crystal & space group & system & theory & remark & result \\
\hline
cubic B16FeRu16W & Fm-3m & - & ML-r2SCAN meta-GGA & - & shear modulus 162 GPa \\
trigonal BaCaHfNa2NbSi2 & P3m1 & - & ML-r2SCAN meta-GGA & - & formation energy -0.3 eV per atom \\
trigonal Li6N6PuZr2 & P-31m & - & ML-r2SCAN meta-GGA & - & bulk modulus 129 GPa \\
YB12 on β-Ga2O3(001) & - & - & ML-r²SCAN with HSE06 band edges & this method failed a lab check & electron barrier 0.1 eV \\
amorphous Ta2O5-ZrO2-Y2O3 (44.3 mol% Ta2O5 and 8.4 mol% Y2O3, balance ZrO2) & - & - & ML-r²SCAN+rVV10 & a learned potential made the glass & density 7.0 g/cm³ \\
junction between GaAs and Al0.9375Ga0.0625As0.875P0.125 grown on AlP(001) & - & - & ML-HSE06 + SOC & this method failed a lab check & electron barrier from the first layer into the second -0.4 eV \\
LaCu9Al2 & I41/amd & (210) surface & ML-RPBE & - & adsorption energy of H by RPBE -0.4 eV \\
tetragonal ClOSc & P4/nmm & antisite O on the Cl sublattice & ML-DD-RSH-CAM & further charges may be stable & transition level above valence band (0/-1) 2.9 eV \\
YOF & R-3m & - & ML-HSE06 hybrid DFT & - & electronic permittivity 3.1 \\
orthorhombic GeS & Pnma & (100) facet, from the bulk band edges & ML-HSE06 hybrid DFT & - & ionization energy 5.2 eV \\
rhombohedral Ni3Se2 & R32 & - & ML-optB86b-vdW & - & estimated band gap 0.0 eV \\
triclinic C7H9N3O4 & P-1 & - & ML-HSE06 hybrid DFT & - & estimated band gap 3.8 eV \\